LaAu8Rh4 intermetallic (space group I4/mmm); ML-DFT-r2SCAN; ρ × λ (worst axis) 20.4 ×10⁻¹⁶ Ω m²
Fe4RhAl5 (space group Pmmm); ML-DFT-r2SCAN; ρ × λ (worst axis) 42.8 ×10⁻¹⁶ Ω m²
VNi6MoRu5Pt6 (space group Amm2); ML-DFT-r2SCAN; ρ × λ (worst axis) 18.7 ×10⁻¹⁶ Ω m²
barium rhodium silicide (Ba3Rh7Si2) (space group R-3m); ML-DFT-r2SCAN; ρ × λ (worst axis) 28.3 ×10⁻¹⁶ Ω m²
ordered Mg0.5Zn0.5Sn4Te5 (space group R-3m); ML-r2SCAN+rVV10; ρ × λ (worst axis) 197 ×10⁻¹⁶ Ω m²
La2Pd2GeP (space group P-6m2); ML-DFT-r2SCAN; ρ × λ (worst axis) 143 ×10⁻¹⁶ Ω m²
Sn5In3 intermetallic (space group Cmmm); ML-DFT-r2SCAN; ρ × λ (worst axis) 8.9 ×10⁻¹⁶ Ω m²
BaNi5Ga3 intermetallic (space group Cmmm); ML-DFT-r2SCAN; ρ × λ (worst axis) 24.6 ×10⁻¹⁶ Ω m²
Hf2BaRh intermetallic (space group P2_1/m); ML-DFT-r2SCAN; ρ × λ (worst axis) 54 ×10⁻¹⁶ Ω m²
holmium magnesium copper silicide (HoMgCu2Si2) (space group Cm); ML-DFT-r2SCAN; ρ × λ (worst axis) 23.8 ×10⁻¹⁶ Ω m²
CuZrZn3 intermetallic (space group Cmcm); ML-DFT-r2SCAN; ρ × λ (worst axis) 21.8 ×10⁻¹⁶ Ω m²
yttrium magnesium platinum nitride (Y6MgPtN2) (space group C2/m); ML-r2SCAN+rVV10; ρ × λ (worst axis) 66 ×10⁻¹⁶ Ω m²
Sn2Sb (space group I4/m); ML-r2SCAN+rVV10; ρ × λ (worst axis) 13.3 ×10⁻¹⁶ Ω m²
vanadium tungsten chromium boride (VW3Cr2B4) (space group Amm2); ML-DFT-r2SCAN; ρ × λ (worst axis) 13.3 ×10⁻¹⁶ Ω m²
IrAl4 intermetallic (space group C2/m); ML-DFT-r2SCAN; ρ × λ (worst axis) 31.4 ×10⁻¹⁶ Ω m²
YbAgBi3 (space group Pmn21); ML-r2SCAN+rVV10; ρ × λ (worst axis) 30.5 ×10⁻¹⁶ Ω m²
lanthanum copper gallium arsenide (La4CuGaAs) (space group P4/mmm); ML-DFT-r2SCAN; ρ × λ (worst axis) 33.6 ×10⁻¹⁶ Ω m²
Ca2Hg3GaSn4 intermetallic (space group P-4m2); ML-DFT-r2SCAN; ρ × λ (worst axis) 151 ×10⁻¹⁶ Ω m²
LaYMg2In2Ag2 (space group Cm); ML-DFT-r2SCAN; ρ × λ (worst axis) 31.2 ×10⁻¹⁶ Ω m²
Cu5SbPd2 (space group Pbam); ML-DFT-r2SCAN; ρ × λ (worst axis) 15.5 ×10⁻¹⁶ Ω m²
Y3HfRu4 intermetallic (space group P4/mmm); ML-DFT-r2SCAN; ρ × λ (worst axis) 10.9 ×10⁻¹⁶ Ω m²
erbium nickel antimonide (ErNi4Sb2) (space group P4_2/mnm); ML-DFT-r2SCAN; ρ × λ (worst axis) 23.3 ×10⁻¹⁶ Ω m²
Sc4Ni4Ge7 (space group I4/mmm); ML-DFT-r2SCAN; ρ × λ (worst axis) 46.6 ×10⁻¹⁶ Ω m²
Ru2SrSn intermetallic (space group P4/mmm); ML-DFT-r2SCAN; ρ × λ (worst axis) 31.5 ×10⁻¹⁶ Ω m²
SrPd7Sn2Bi2 intermetallic (space group C2/m); ML-DFT-r2SCAN; ρ × λ (worst axis) 31.1 ×10⁻¹⁶ Ω m²
Ba2Hf10IrO9 (space group P-62m); ML-DFT-r2SCAN; ρ × λ (worst axis) 133 ×10⁻¹⁶ Ω m²
MoRe6Os3 intermetallic (space group Amm2); ML-DFT-r2SCAN; ρ × λ (worst axis) 11.7 ×10⁻¹⁶ Ω m²
zirconium vanadium germanide (Zr2VGe4) (space group Immm); ML-DFT-r2SCAN; ρ × λ (worst axis) 42.6 ×10⁻¹⁶ Ω m²
scandium ruthenium silicide (Sc5Ru4Si) (space group Pc); ML-DFT-r2SCAN; ρ × λ (worst axis) 33.6 ×10⁻¹⁶ Ω m²
Ca2RaNi6 intermetallic (space group R-3m); ML-DFT-r2SCAN; ρ × λ (worst axis) 38.2 ×10⁻¹⁶ Ω m²
ErGa6 (space group P4/nbm); ML-DFT-r2SCAN; ρ × λ (worst axis) 51 ×10⁻¹⁶ Ω m²
ordered Y3CoSe1.5S0.5 (space group C2/m); ML-DFT-r2SCAN; ρ × λ (worst axis) 105 ×10⁻¹⁶ Ω m²